Neural-network predictions for known or invented materials (not first-principles results)

With ML-r²SCAN, we obtain for a Nb3Pt electrode on a-ZrO2, with 7 O/nm² at the interface (remark: a learned potential made the glass; this method failed a lab check) an effective work function (EWF) of 4.16 eV.
With ML-r²SCAN, we obtain for V15GeP64 (space group C2) a bulk modulus K of 87 GPa.
Calculations on HfTaSnPt (space group R-3m) with ML-r²SCAN yield a predicted band-gap energy of 0.00 eV.
With ML-r2SCAN+D3, we obtain for Ge–Sb–Te–Se glass (8 at.% Ge, 71 at.% Sb, 8 at.% Te and 13 at.% Se) (remark: a learned potential made the glass) a predicted band gap (tail states excluded) of 0.98 eV.
Calculations on 1L α-In2Se3 (tetrahedral In down)/TiC(100) with ML-r2SCAN+rVV10 yield an ideal work of separation (unrelaxed) of 0.34 J/m2.
Calculations on the V_{Eu}^0 defect in BaEu7Mn16P16 (space group I4/mmm) (Eu-rich) with ML-r²SCAN yield an E_f of 2.93 eV.
With ML-HSE, we obtain for KBaB3O6 (space group P6322) a predicted band-gap energy of 5.86 eV.
Calculations on Nb3W3Mo2 (space group Immm) with ML-r²SCAN yield a predicted band-gap energy of 0.00 eV.
With ML-r2SCAN+rVV10, we obtain for Pa-3 CoS2(100) on Fm-3m ZrN(100) (remark: this method failed a lab check) a work of interfacial separation of 1.90 J/m2.
Calculations on the PbTiO3/SrxPb1−xTiO3 (x = 0.5) heterojunction, (001) orientation, at the in-plane lattice constant of Ba0.5Pb0.5TiO3 with an ML model of a dielectric-dependent hybrid + SOC (remark: this method failed a lab check) yield a conduction band lineup (Sr0.5Pb0.5TiO3 measured from PbTiO3) of 0.12 eV.
Calculations on Se_{i} diffusion in LaSe (space group C2221) (path: the easiest) with ML-r2SCAN on a learned potential's paths yield a barrier height for migration of 0.60 eV.
With an ML model of a dielectric-dependent hybrid + SOC, we obtain for the Y0.5Bi0.5Sc0.5In0.5O3/KTaO3 heterojunction, (001) orientation, at the in-plane lattice constant of SrZrO3 (remark: this method failed a lab check) a valence band lineup (Y0.5Bi0.5Sc0.5In0.5O3 measured from KTaO3) of 0.53 eV.
Calculations on the KxNa1−xTaO3 (x = 0.5)/YGaO3 heterojunction, (001) orientation, at the in-plane lattice constant of SrTiO3 with an ML model of a dielectric-dependent hybrid + SOC (remark: this method failed a lab check) yield a conduction band lineup (YGaO3 measured from K0.5Na0.5TaO3) of 2.00 eV.
Calculations on SrO2 (space group P1) with ML-HSE yield a high-frequency dielectric constant ε∞ of 2.83.
With ML-HSE, we obtain for PaAg3RhF11 (space group I4/mmm) a predicted band-gap energy of 3.35 eV.
Calculations on the β-AlxIn1−xGaO3 (x = 0.75)/β-Al0.5In0.25Ga1.25O3 heterojunction, (010) orientation, at the in-plane lattice constant of β-Al0.5In0.25Ga1.25O3 with an ML model of a dielectric-dependent hybrid + SOC (remark: this method failed a lab check) yield a conduction band lineup (β-Al0.5In0.25Ga1.25O3 measured from β-Al0.75In0.25GaO3) of -0.28 eV.